Predictions of a model fitted to DFT for possibly hypothetical materials (not first-principles results)

* La4NiSi5O18 in P1: ML-r2SCAN+rVV10 cohesive energy (E_coh) 6.55 eV atom⁻¹
* Hf2MnRb2O6 in C2/m: ML-r2SCAN+rVV10 shifted to the HSE06 gap index of refraction at 589 nm 1.88